Surrogate-model predictions

crystal, symmetry, case, method, migration barrier [eV]
rutile SnO₂, #136, "diffusion of Sn-site Ge via Sn vacancies, q=-4", ML-predicted HSE06 hybrid DFT, 2.61
3C-SiC, #216, "diffusion of C-site vanadium via C vacancies, q=+1", ML-r2SCAN meta-GGA, 5.49
tetragonal ZrO₂, #137, "diffusion of interstitial Mn, q=+2", ML-HSE06 hybrid DFT, 2.18
diamond-cubic Si, #227, "diffusion of interstitial Ge, q=-2", surrogate r2SCAN meta-GGA, 0.79
zinc-blende GaSb, #216, "diffusion of Ga-site Hf via Ga vacancies, q=+2", ML-predicted HSE06 hybrid DFT, 1.85
fluorite-type CaF₂, #225, "diffusion of interstitial Al, q=-1", estimated r2SCAN meta-GGA, 1
TiO2, I41/amd, "Te migration by the vacancy mechanism, anatase, on O's site, paired with a vacancy of O, charge +2", estimated r2SCAN meta-GGA, 2.43
rock-salt MgO, #225, "diffusion of Mg-site La via Mg vacancies, q=-1", ML-HSE06 hybrid DFT, 2.85
cuprite Cu₂O, #224, "diffusion of interstitial Mn, q=+2", surrogate r2SCAN meta-GGA, 0.25
GaAs, F-43m, "Ta migration by the interstitial mechanism, zinc-blende, charge +2", estimated r2SCAN meta-GGA, 1.92
diamond-cubic C, #227, "diffusion of interstitial Au, q=0", ML-r2SCAN meta-GGA, 5.13
zinc-blende ZnS, #216, "diffusion of interstitial Ta, q=+2", ML-estimated r2SCAN meta-GGA, 1.22
bixbyite In₂O₃, #206, "diffusion of interstitial Ni, q=+3", ML-r2SCAN meta-GGA, 1.12
Y3Al5O12, Ia-3d, "S migration by the vacancy mechanism, garnet, on O's site, paired with a vacancy of O, charge +2", ML-predicted HSE06 hybrid DFT, 1.88
HfSiO4, I41/amd, "S migration by the vacancy mechanism, zircon-type, on O's site, paired with a vacancy of O, charge +1", surrogate r2SCAN meta-GGA, 3.29
α-quartz GeO₂, #152, "diffusion of interstitial B, q=+3", ML-estimated r2SCAN meta-GGA, 0.85